Estimates, from a fitted model

For each compound: ML-estimated Debye temperature [K]; ML-estimated melting point T_m [kelvins]; ML-estimated volume per atom [Å^3]; ML-estimated modulus of compression [GPa]
Co1 Nb1 Ru1 Si1 = 350 1850 13.3 230
Gd1 Ge2 Pt2 = 200 1728 18.3 140
Cs1 Fe2 Si2 = 260 1212 23 39
Ce1 In3 Pb1 = 160 1009 27 53
In1 Ni1 Ta1 = 310 1547 17.3 160
Cu0.48Mn0.52Pt = 290 1680 14.1 190
Ba1 Ge1 Sn1 (P6/mmm) = 220 1213 31 38
P63/mmc LiSBa = 250 1387 26 37
BaAg0.5K1.5SnS4 = 210 1146 29 27
Au2 Ce1 Pd9 (P4/mbm) = 250 1572 16.1 160
Fe0.06Pd0.94 = 280 1620 14.7 190
Cd2 La1 Ni1 = 190 1063 22 65
R-3m Sm0.9Ce0.1 = 150 1280 33 36
Ru3 Ta1 = 390 2436 14.5 280
B1 Ca4 N7 V2 = 500 1742 13.4 100
Al4 Pd1 S1 = 390 1215 16.9 100